{"formula": "ScNi on InP(001)", "xc": "ML-r²SCAN with HSE06 band edges", "remark": "this method failed a lab check", "n-type Schottky barrier [eV]": 0.09}
{"formula": "stannite Ag2ZnSnS4 (001)/rhombohedral TiNb3O6 (10-11)", "xc": "ML-r²SCAN+rVV10", "remark": "this method failed a lab check", "separation work [J m⁻²]": 0.80}
{"formula": "CdSiAs2", "sg": "I-42d", "case": "Mg on Si's site", "xc": "ML-r²SCAN with HSE06 band edges", "remark": "further charges may be stable", "trap level Et − Ev (0/-) [eV]": 0.05}
{"formula": "rhombohedral Sc4C2Se", "sg": "R-3m", "xc": "ML-r²SCAN", "estimated band gap [eV]": 0.00}
{"formula": "monoclinic Li2MgU2FeGe2O8", "sg": "Pc", "xc": "ML-r²SCAN, with HSE06's ε∞", "static dielectric constant ε0": 16.6}
{"formula": "tetragonal Sr2ZrGeO6", "sg": "I4/m", "case": "(001) slab", "xc": "ML-r²SCAN", "specific surface energy [J m⁻²]": 1.27}
{"formula": "Pnma PtSi(101) on F-43m InSb(100)", "xc": "ML-r²SCAN+rVV10 with HSE06 band edges", "remark": "this method failed a lab check", "n-type Schottky barrier [eV]": -0.06}
{"formula": "tetragonal BeHgSn2N4", "sg": "I-4", "xc": "ML-r²SCAN+rVV10", "average lattice thermal conductivity κL at room temperature without isotope scattering (Boltzmann transport equation, r2SCAN) [W/m-K]": 7.8}
{"formula": "(Nb,In)Ox-inserted amorphous SiO2/HfO2 (inserted cations: 50% Nb, 50% In)", "xc": "ML-r²SCAN", "remark": "a learned potential made the glass; this method failed a lab check; the HfO2 is largely crystalline", "threshold voltage shift [V]": -0.137}
{"formula": "amorphous B0.45Zn0.31Ti0.24O1.465", "xc": "ML-r²SCAN with HSE06's shift", "remark": "a learned potential made the glass; this method failed a lab check", "estimated band gap energy by the Tauc method [eV]": 4.31}
{"formula": "Ge/Al0.5625Ga0.4375As0.6875P0.125Sb0.1875 heterojunction (substrate: GaAs(001))", "xc": "ML-HSE06+SOC", "remark": "this method failed a lab check", "valence band offset ΔEv (positive if lower in Al0.5625Ga0.4375As0.6875P0.125Sb0.1875) [eV]": 0.65}
{"formula": "monoclinic Cu2GaGePS3", "sg": "Cm", "case": "neutral Cu-site vacancy (VCu), copper-rich environment", "xc": "ML-r²SCAN", "ΔEf [eV]": 0.43}
{"formula": "amorphous Hf55Nb31Ta14 oxide", "xc": "ML-r²SCAN with HSE06's shift", "remark": "a learned potential made the glass; this method failed a lab check", "estimated band gap energy by the Tauc method [eV]": 4.38}
{"formula": "cubic InP (110) with a hexagonal TaSi2 (10-10) overlayer, fit 4", "xc": "ML-r²SCAN+rVV10 with HSE06 band edges", "remark": "this method failed a lab check", "n-type Schottky barrier [eV]": 0.46}
{"formula": "monoclinic SrSn3Nb8O24", "sg": "C2", "xc": "ML-r²SCAN", "static dielectric constant ε0": 78}
{"formula": "orthorhombic Sc3ReSiB5", "sg": "I222", "case": "neutral Sc-site vacancy (VSc), scandium-rich environment", "xc": "ML-r²SCAN", "ΔEf [eV]": 4.13}